Learned estimates of DFT results for possibly hypothetical materials (not simulated directly).

orthorhombic Cs3SbO4 (No. 59), 300 K; ML-r2SCAN; lattice thermal diffusivity 0.39 mm²/s
trigonal ScZn2LiS4 (No. 156), 300 K; ML-r2SCAN+rVV10; lattice thermal diffusivity 4.4 mm²/s
monoclinic Ru2Ag3LiO6 (No. 12), 300 K; ML-r2SCAN; lattice thermal diffusivity 3.62 mm²/s
orthorhombic CrTlO2 (No. 63), 300 K; ML-r2SCAN; lattice thermal diffusivity 4.2 mm²/s
triclinic Zn2ThTm2Cs2Se8 (No. 2), 300 K; ML-r2SCAN+rVV10; lattice thermal diffusivity 0.78 mm²/s
monoclinic WSi31 (No. 8), 300 K; ML-r2SCAN; lattice thermal diffusivity 11.7 mm²/s
cubic Zr3Be3Cd4O12S (No. 218), 300 K; ML-r2SCAN; lattice thermal diffusivity 2.93 mm²/s
MgIr2Se4 (Fd-3m), at 300 K; ML-r2SCAN; lattice thermal diffusivity 9.0 mm²/s
Mg2ZnO3 (Cmc21), at 300 K; ML-r2SCAN; lattice thermal diffusivity 11.8 mm²/s
orthorhombic CuNa2F4 (No. 62), 300 K; ML-r2SCAN; lattice thermal diffusivity 0.90 mm²/s
La3DyFe4O12 (Pm), at 300 K; ML-r2SCAN+U; lattice thermal diffusivity 1.57 mm²/s
orthorhombic CaBaAs2O7 (No. 62), 300 K; ML-r2SCAN; lattice thermal diffusivity 0.50 mm²/s